# ML estimates for materials that may not exist (not first-principles results)

When Sc2Cu3As6 in Pbca is calculated with ML-r2SCAN meta-GGA, the root-mean-square Fermi velocity is 5.61 ×10⁵ m/s.

We ran ML-r2SCAN meta-GGA on NiCuAu6 in I4/mmm and found that its Debye sound velocity v_D is 1.41 km s⁻¹.

We ran ML-r2SCAN+U on AgCrO3 in P63/mmc and found that its magnetisation μ_0M is 0.214 T.

We ran ML-r2SCAN meta-GGA on HfB4Au in F-43m and found that its R(650 nm) is 45.4 %.